Estimates, from a fitted model

Columns: ML-estimated atomic volume [Å³]; ML-estimated rigidity modulus [GPa]; ML-estimated highest phonon frequency ω_max [cm^-1]; ML-estimated bulk modulus K [GPa]
PdIr2Si2 (I4/mmm), 13.8 83 472 227
RbAlBr₄, 36 4.83 388 9.6
La2Gd4CuRuO12, 13.5 63 690 145
Sr₄GdB₃O₁₀, 13.6 40.1 1269 91
Sr₃Ce₆Al₂Si₃O₂₄, 13.8 55 946 124
BaAlO₂F₄, 13.8 25.6 883 48.9
VInF4, 15.1 17.4 567 34.2
TiHf3C2N2O9, 12.0 49.0 1700 139